Neural-network predictions (not simulated directly):

Compound  Symmetry  Functional  Result
trigonal Nb<sub>4</sub>Sr<sub>3</sub>O<sub>8</sub>Te  #165  ML-DFT (r2SCAN)  effective mass of holes 0.75 m₀
CdP4O12  C2/c  ML-r²SCAN+U  effective mass of holes 10.8 m₀
triclinic AuGe<sub>16</sub>F<sub>31</sub>  #1  ML-HSE06 with spin-orbit coupling where it matters, averaged at 300 K  direction-averaged hole mass from HSE06 8.1 m₀
tetragonal GaPSe<sub>4</sub>  #112  ML-r²SCAN+rVV10  effective mass of holes 1.04 m₀
triclinic Pd<sub>3</sub>Co<sub>2</sub>O<sub>8</sub>  #2  ML-DFT (r2SCAN)  effective mass of holes 4.7 m₀
tetragonal VSnMgCuO<sub>6</sub>  #87  ML-r²SCAN+U  effective mass of holes 7.7 m₀
orthorhombic CaK<sub>2</sub>Cl<sub>4</sub>  #55  ML-r²SCAN+rVV10  effective mass of holes 3.7 m₀
C12H14O5S  P4/ncc  ML-r²SCAN+rVV10  effective mass of holes 8.3 m₀
monoclinic ReI<sub>2</sub>Cl<sub>2</sub>  #12  ML-r²SCAN+rVV10  effective mass of holes 2.60 m₀
Sr9CdO10  C2/m  ML-DFT (r2SCAN)  effective mass of holes 2.98 m₀
monoclinic Ba<sub>2</sub>Ge<sub>3</sub>O<sub>8</sub>  #12  ML-DFT (r2SCAN)  effective mass of holes 2.92 m₀
monoclinic PbCs<sub>2</sub>Te<sub>2</sub>  #14  ML-DFT (r2SCAN)  effective mass of holes 2.49 m₀
triclinic Ni<sub>5</sub>Ti<sub>4</sub>Ba<sub>6</sub>As<sub>2</sub>O<sub>24</sub>  #2  ML-r²SCAN+U  effective mass of holes 8.3 m₀
monoclinic WTi<sub>3</sub>O<sub>8</sub>  #10  ML-r²SCAN+U  effective mass of holes 2.42 m₀
monoclinic RuPd<sub>2</sub>F<sub>8</sub>  #12  ML-DFT (r2SCAN)  effective mass of holes 6.1 m₀
monoclinic As<sub>5</sub>Te<sub>7</sub>I  #8  ML-r²SCAN+rVV10  effective mass of holes 0.38 m₀